Rough figures, taken from calculations and perturbed at random

Compound, Space group, Case, Functional, Remark, Result
α-Al2O3, -, nearest-neighbor pair of a Hf_Al substitution and F on the O site, approximate HSE06, -, "energy lowering upon pairing, F_O(+1) + Hf_Al(-1) → F_O–Hf_Al(0) 1.45 eV"
monoclinic HfO2, -, tantalum atom occupying a hafnium site next to an Y_Hf substitution, approximate HSE06, -, binding energy (positive if they attract) (Ta_Hf(+1) + Y_Hf(-1) → Ta_Hf–Y_Hf(0)) 0.02 eV
wurtzite AlN, -, nearest-neighbor pair of a Hf atom occupying an Al site and C replacing a N atom, approximate HSE06, C_N(+5) may not be converged, binding energy when E_F lies at the valence band's top -1.32 eV
wurtzite ZnO, -, nearest-neighbor pair of Sn replacing a Zn atom and Ag in place of one Zn atom, approximate HSE06, -, "complex binding energy, Ag_Zn(-1) + Sn_Zn(+2) → Ag_Zn–Sn_Zn(+1) 1.48 eV"
wurtzite GaN, P63mc, P_N substitutional defect adjacent to Ca on the Ga sublattice, approximate HSE06, Ca_Ga–P_N can rearrange into a lower defect, binding energy (positive if they attract) (Ca_Ga(0) + P_N(+1) → Ca_Ga–P_N(+1)) 1.35 eV
4H-SiC, P63mc, one Ti atom in place of a host Si atom adjacent to substitutional O on the C site, approximate HSE06, -, binding energy (positive if they attract) (between neutral defects) 1.54 eV
β-Ga2O3, -, Be_Ga-Hf_Ga pair, approximate HSE06, -, binding energy evaluated at mid-gap 0.76 eV
monoclinic ZrO2, -, Y substituting for Zr beside a Si atom occupying a Zr site, approximate HSE06, -, binding energy of the neutral pair 0.72 eV